Estimates, from a fitted model

For each compound: ML-estimated band gap [eV]; ML-estimated static dielectric constant; ML-estimated bulk modulus [gigapascals]
LiMgBi0.05As0.95 (F-43m): 1.25, 12.9, 46
BaBr₀.₉₈ClF₀.₀₂: 6.85, 8.0, 32
Mg₅Fe₅Co₂O₁₂: 2.51, 13.9, 150
Cs4Ga(PSe3)4: 2.12, 8.0, 14
Dy₀.₄Lu₀.₆VO₄: 3.63, 11.0, 140
Mg₀.₀₁OZn₀.₉₉: 3.30, 8.1, 140
K₀.₈Rb₀.₂PbCO₃F: 4.34, 21.4, 39
NaTcH₆O₇: 3.75, 5.3, 23
Sb6GeSe10 (R-3m): 0.69, 139, 43
GaCu₀.₉₄Ag₀.₀₆S₂: 2.45, 9.0, 90
NdSc₀.₂Ga₀.₈O₃: 4.80, 19.7, 170
Eu₀.₁Al₀.₃₅Fe₂.₃₁O₄: 2.15, 19.3, 200
Li₃PW₃O₁₃: 3.91, 11.7, 75
PrPS3: 2.70, 13.1, 50
AlGa₅As₆: 1.63, 12.5, 75
Sr₄GaSbO₈: 4.14, 14.8, 120
GaOCl₀.₁₇Br₀.₈₃: 4.22, 7.1, 30
NaSnAsS5: 2.18, 12.9, 22
La₃LuS₆: 2.11, 19.6, 76
CdAg₂SiS₄: 2.72, 8.6, 61
RbBi₂S₄: 1.28, 37.6, 25
Yb₂Zr₂O₇: 3.83, 28.8, 180
CuIn₀.₄₄Al₀.₅₆Se₂: 1.71, 9.8, 64
RuGe₄P₄: 1.46, 19.6, 110
As₀.₁₁P₀.₈₉: 0.30, 12.9, 28
LiZn₁.₉₆Cd₀.₀₄AlTe₄: 2.52, 9.1, 41
Sr2GeSe2S2: 2.65, 10.7, 37
BaZrS₀.₇₄Se₂.₂₆: 1.38, 56, 61
Se₀.₅₄Te₀.₄₆: 1.03, 23.6, 18
Cs2LuRe2Ag5Cl18: 1.94, 6.8, 20
Bi₀.₉₇La₀.₀₃ClO: 3.29, 46.9, 53
MgNi₀.₁Zn₁.₉O₃: 3.79, 7.9, 130